According to ML-r²SCAN, Ti3CdN (Pm-3m) has an rms band velocity at the Fermi level of 2.61 ×10⁵ m/s. According to ML-r²SCAN+rVV10, rhombohedral CuSb6Te10 (R-3m, No. 166) has an rms band velocity at the Fermi level of 3.14 ×10⁵ m/s. At the ML-r²SCAN level, hexagonal V5Sb6 (P6_3/mcm, No. 193) shows an rms band velocity at the Fermi level of 2.03 ×10⁵ m/s. At the ML-r²SCAN level, cubic Hf2Pd (Fd-3m, No. 227) shows an rms band velocity at the Fermi level of 1.69 ×10⁵ m/s. According to ML-r²SCAN, Si6NiCN3O (P3m1) has an rms band velocity at the Fermi level of 4.58 ×10⁵ m/s. At the ML-r²SCAN level, La2Ir3Pd4 (Fmmm) shows an rms band velocity at the Fermi level of 3.31 ×10⁵ m/s. At the ML-r²SCAN+rVV10 level, monoclinic Sr4YTe7 (Cm, No. 8) shows an rms band velocity at the Fermi level of 7.59 ×10⁵ m/s. According to ML-r²SCAN, monoclinic ScIr3RuO4 (C2/m, No. 12) has an rms band velocity at the Fermi level of 4.55 ×10⁵ m/s.